Q: What does ML-r2SCAN give for Mg solute in Ir at 650 K?
A: The free energy of segregation to grain boundaries is -0.40 eV.

Task: estimate the ML-r2SCAN result for C solute in Al at 450 K.
Answer: free energy of segregation to grain boundaries -0.51 eV

Task: estimate the ML-r2SCAN result for Tl solute in Al at 750 K.
Answer: free energy of segregation to grain boundaries -0.74 eV

Q: What does ML-r2SCAN give for F solute in Pt at 450 K?
A: The free energy of segregation to grain boundaries is -0.68 eV.